ML-DFT (LDA) predicts that monoclinic zirconium yttrium nitride ZrY₅N₅ in C2/m has an incompressibility of 169 GPa.
ML-hybrid DFT (HSE06) gives triclinic KAl(SeO₄)₂ in P1̄ a predicted band-gap energy of 5.51 eV.
ML-DFT (r2SCAN) gives a neutral Mn vacancy in ZrMnSb2 in P4/nmm (Mn-rich) an E_f of 0.46 eV.
ML-hybrid DFT (HSE06) gives the (01-2) surface of MnTi3Sb2(PO4)6 in P1 (from the bulk band edges) an ionization potential of 6.30 eV.
ML-r2SCAN+U gives Ba8Co4Ge7F54 in P-3 an incompressibility of 46.7 GPa.
ML-r2SCAN+rVV10 predicts that a-Zn₀.₄Si₀.₂₂W₀.₂₂Mg₀.₁₆O₁.₆₆ (remark: a learned potential made the glass) has a density of 4.90 g cm⁻³.
an ML model of the study of adsorption in HSE06+D4 (starting from r2SCAN's structures) gives the (111) surface plane of orthorhombic Ti-V-Sn compound Ti₂VSn in Pmmm a N* adsorption energy ΔE_ads (hybrid DFT, HSE06+D4) of -3.16 eV.
ML-DFT (r2SCAN) gives monoclinic Fe-Pd-Au compound Fe₃Pd₂Au in C2/m a plasma frequency of 5.70 eV.
ML-r2SCAN with HSE06 band edges predicts that BaSi₆ deposited on Si (110) (remark: this method failed a lab check) has a φBn of 0.66 eV.
ML-r2SCAN with HSE06 band edges predicts that a Sr vacancy (V_Sr) in monoclinic SrAl₂S₄ (strontium thioaluminate) in P2₁/c (at the allowed chemical potentials that minimize its formation energy) (remark: further charges may be stable) has a formation energy with the Fermi level at midgap of -0.03 eV.
ML-r2SCAN+rVV10 predicts that a-Al₀.₄₁La₀.₃₄Zr₀.₂Si₀.₀₅O₁.₆₂₅ (remark: a learned potential made the glass) has a density of 4.86 g cm⁻³.
ML-r2SCAN+rVV10 gives tetragonal silver zinc aluminum telluride AgZn₂AlTe₄ in I4̄2m (temperature: 300) an isotope-pure κph at T = 300 K, averaged over directions (BTE, r2SCAN) of 4.3 W/(m·K).